Surrogate-model predictions

According to surrogate HSE06, a N–C defect pair ($\mathrm{N_{i}}$–$\mathrm{C_{N}}$) in wurtzite gallium nitride (P6$_{3}$mc) has an E$_{b}$ for $\mathrm{C_{N}}^{+}$ + $\mathrm{N_{i}}^{2+}$ ⇌ ($\mathrm{C_{N}}$–$\mathrm{N_{i}}$)$^{3+}$ (isolated defects minus complex) of 3.26 eV.
According to ML-HSE06, a vacancy–N defect pair ($\mathrm{Vac_{O}}$–$\mathrm{N_{O}}$) in monoclinic hafnium oxide has an E$_{b}$ for neutral pair from neutral constituents (isolated defects minus complex) of 2.88 eV.
According to ML-HSE06, S on N's site next to W on Si's site in Si2N2O (Cmc21) has an E$_{b}$ for $\mathrm{S_{N}}^{+}$ + $\mathrm{W_{Si}}^{0}$ ⇌ ($\mathrm{S_{N}}$–$\mathrm{W_{Si}}$)$^{+}$ (isolated defects minus complex) of 0.63 eV.
At the ML-HSE06 level, a vacancy–Hf defect pair ($\mathrm{Vac_{As}}$–$\mathrm{Hf_{Ga}}$) in zincblende gallium arsenide shows an E$_{b}$ for $\mathrm{Hf_{Ga}}^{+}$ + $\mathrm{Vac_{As}}^{-}$ ⇌ ($\mathrm{Hf_{Ga}}$–$\mathrm{Vac_{As}}$)$^{0}$ (isolated defects minus complex) of 0.85 eV.
According to ML-HSE06, a Pd–Ga defect pair ($\mathrm{Pd_{Si}}$–$\mathrm{Ga_{Si}}$) in c-silicon has an E$_{b}$ for $\mathrm{Ga_{Si}}^{-}$ + $\mathrm{Pd_{Si}}^{0}$ ⇌ ($\mathrm{Ga_{Si}}$–$\mathrm{Pd_{Si}}$)$^{-}$ (isolated defects minus complex) of 0.38 eV.
According to estimated HSE06, a Be–Ti defect pair ($\mathrm{Be_{i}}$–$\mathrm{Ti_{Zn}}$) in InGaZnO$_{4}$ (IGZO) (P2/m) (an ordered alloy) has an E$_{b}$ for Fermi energy at the valence band edge (isolated defects minus complex) of -1.33 eV.
At the surrogate HSE06 level, Li on Ge's site next to Sn on Ge's site in diamond-cubic Ge (Fd-3m) shows an E$_{b}$ for neutral pair from neutral constituents (isolated defects minus complex) of 0.45 eV.
According to ML-predicted HSE06, a Li–O defect pair ($\mathrm{Li_{i}}$–$\mathrm{O_{N}}$) in c-boron nitride has an E$_{b}$ for neutral pair from neutral constituents (isolated defects minus complex) of 2.71 eV.
At the ML-estimated HSE06 level, a Sr–In defect pair ($\mathrm{Sr_{Ga}}$–$\mathrm{In_{Ga}}$) in beta-gallium oxide shows an E$_{b}$ for $\mathrm{In_{Ga}}^{0}$ + $\mathrm{Sr_{Ga}}^{0}$ ⇌ ($\mathrm{In_{Ga}}$–$\mathrm{Sr_{Ga}}$)$^{0}$ (isolated defects minus complex) of 0 eV.
According to ML-HSE06, In on Ce's site next to a vacancy of Ce in ceria (CeO2) (Fm-3m) has an E$_{b}$ for $\mathrm{In_{Ce}}^{-}$ + $\mathrm{Vac_{Ce}}^{0}$ ⇌ ($\mathrm{In_{Ce}}$–$\mathrm{Vac_{Ce}}$)$^{-}$ (isolated defects minus complex) of 0.61 eV.
At the ML-predicted HSE06 level, a Mn–Cd defect pair ($\mathrm{Mn_{i}}$–$\mathrm{Cd_{Zn}}$) in wurtzite zinc oxide shows an E$_{b}$ for $\mathrm{Cd_{Zn}}^{0}$ + $\mathrm{Mn_{i}}^{2+}$ ⇌ ($\mathrm{Cd_{Zn}}$–$\mathrm{Mn_{i}}$)$^{2+}$ (isolated defects minus complex) of 0.28 eV.
At the estimated HSE06 level, O on Ge's site next to a vacancy of Si in zinc-blende SiGe (F-43m) (an ordered alloy) shows an E$_{b}$ for neutral pair from neutral constituents (isolated defects minus complex) of 2.78 eV.
According to ML-HSE06, a H–Cu defect pair ($\mathrm{H_{i}}$–$\mathrm{Cu_{Zr}}$) in monoclinic zirconia (P2$_{1}$/c) has an E$_{b}$ for $\mathrm{Cu_{Zr}}^{2-}$ + $\mathrm{H_{i}}^{+}$ ⇌ ($\mathrm{Cu_{Zr}}$–$\mathrm{H_{i}}$)$^{-}$ (isolated defects minus complex) of 1.21 eV.
According to ML-estimated HSE06, a Zn–Se defect pair ($\mathrm{Zn_{Mo}}$–$\mathrm{Se_{S}}$) in molybdenite (molybdenum disulfide) (P6$_{3}$/mmc) has an E$_{b}$ for $\mathrm{Se_{S}}^{0}$ + $\mathrm{Zn_{Mo}}^{2-}$ ⇌ ($\mathrm{Se_{S}}$–$\mathrm{Zn_{Mo}}$)$^{2-}$ (isolated defects minus complex) of 0.05 eV.
At the ML-HSE06 level, Ni on Ti's site next to P on O's site in rutile TiO2 (P42/mnm) shows an E$_{b}$ for $\mathrm{Ni_{Ti}}^{2-}$ + $\mathrm{P_{O}}^{-}$ ⇌ ($\mathrm{Ni_{Ti}}$–$\mathrm{P_{O}}$)$^{3-}$ (isolated defects minus complex) of 0.25 eV.
At the ML-estimated HSE06 level, Ga on C's site next to W on Si's site in 4H-SiC (P63mc) shows an E$_{b}$ for $\mathrm{Ga_{C}}^{0}$ + $\mathrm{W_{Si}}^{2+}$ ⇌ ($\mathrm{Ga_{C}}$–$\mathrm{W_{Si}}$)$^{2+}$ (isolated defects minus complex) of 1.12 eV.
According to ML-estimated HSE06, Ti on La's site next to a vacancy of La in hexagonal La2O3 (P-3m1) has an E$_{b}$ for neutral pair from neutral constituents (isolated defects minus complex) of 3.51 eV.
At the ML-HSE06 level, a P–S defect pair ($\mathrm{P_{i}}$–$\mathrm{S_{P}}$) in zincblende indium phosphide (F$\bar{4}$3m) shows an E$_{b}$ for $\mathrm{S_{P}}^{+}$ + $\mathrm{P_{i}}^{0}$ ⇌ ($\mathrm{S_{P}}$–$\mathrm{P_{i}}$)$^{+}$ (isolated defects minus complex) of 0.11 eV.
According to ML-HSE06, a N–Sn defect pair ($\mathrm{N_{i}}$–$\mathrm{Sn_{Al}}$) in theta-alumina (C2/m) has an E$_{b}$ for $\mathrm{Sn_{Al}}^{-}$ + $\mathrm{N_{i}}^{-}$ ⇌ ($\mathrm{Sn_{Al}}$–$\mathrm{N_{i}}$)$^{2-}$ (isolated defects minus complex) of -0.07 eV.
According to estimated HSE06, a Zn–Ga defect pair ($\mathrm{Zn_{Si}}$–$\mathrm{Ga_{Si}}$) in alpha-quartz silica has an E$_{b}$ for $\mathrm{Ga_{Si}}^{-}$ + $\mathrm{Zn_{Si}}^{2-}$ ⇌ ($\mathrm{Ga_{Si}}$–$\mathrm{Zn_{Si}}$)$^{3-}$ (isolated defects minus complex) of -2.03 eV.
According to estimated HSE06, As on N's site next to interstitial Ni in wurtzite AlN (P63mc) has an E$_{b}$ for neutral pair from neutral constituents (isolated defects minus complex) of 0.42 eV.
At the ML-predicted HSE06 level, a pair made of a vacant Cu site and a B substitutional on Cu in cuprite Cu<sub>2</sub>O shows an E$_{b}$ for $\mathrm{B_{Cu}}^{2+}$ + $\mathrm{Vac_{Cu}}^{-}$ ⇌ ($\mathrm{B_{Cu}}$–$\mathrm{Vac_{Cu}}$)$^{+}$ (isolated defects minus complex) of 1.64 eV.
At the estimated HSE06 level, a F–Ag defect pair ($\mathrm{F_{As}}$–$\mathrm{Ag_{In}}$) in CuAu-I ordered GaInAs$_{2}$ (an ordered alloy) shows an E$_{b}$ for $\mathrm{Ag_{In}}^{2-}$ + $\mathrm{F_{As}}^{2+}$ ⇌ ($\mathrm{Ag_{In}}$–$\mathrm{F_{As}}$)$^{0}$ (isolated defects minus complex) of 1.76 eV.
According to ML-HSE06, Ta on Ga's site next to interstitial Cr in zinc-blende GaSb (F-43m) has an E$_{b}$ for Fermi energy at mid-gap (isolated defects minus complex) of 0.32 eV.